Estimates, from a fitted model

Columns: ML-estimated modulus of rigidity [gigapascals]; ML-estimated Debye temperature [K]; ML-estimated volume per atom [Å³]
Ta5Ge3 100, 350, 16.5
Mg2.7Zn0.3Sb0.995Bi0.995Te0.01 16, 200, 27
Si2CSe 37, 370, 17.1
ScTi3CN 120, 630, 13.2
Cs0.8Rb0.2N3 8.0, 180, 21
SiTi2Ga 75, 480, 15.7
Y4Cu20Ni11 53, 360, 13.4
NaCd0.84Sn0.16As 20, 230, 24